Machine-learning estimates for materials that may not exist

Within ML-HSE06 + SOC, In0.1875Al0.75Ga0.0625As/In0.125Ga0.875As0.75Sb0.25 (substrate: InP(001)) (remark: this method failed a lab check) is found to have a CBO (In0.125Ga0.875As0.75Sb0.25 − In0.1875Al0.75Ga0.0625As) of -0.56 eV.